Estimated by a model fitted to DFT

The Fe-C pair (Fe_Y–C_Y) in bixbyite Y2O3 was studied in ML-hybrid DFT (HSE06) (remark: shallow levels aren't counted), where its transition level above valence band (0/-2) equals 4.17 eV. The Cu-Ta pair (Cu_i–Ta_Al) in corundum (Al2O3) was studied in estimated hybrid DFT (HSE06) (remark: shallow levels aren't counted), where its transition level above valence band (+2/+1) equals 5.09 eV. Within ML-hybrid DFT (HSE06), the F-C pair (F_O–C_O) in hexagonal La2O3 (remark: shallow levels aren't counted) is found to have a transition level above valence band (-1/-3) of 5.17 eV. C on O's site next to Zr on Ce's site in ceria (CeO2) [Fm-3m] was studied in estimated hybrid DFT (HSE06) (remark: shallow levels aren't counted), where its transition level above valence band (+6/+4) equals 1.88 eV.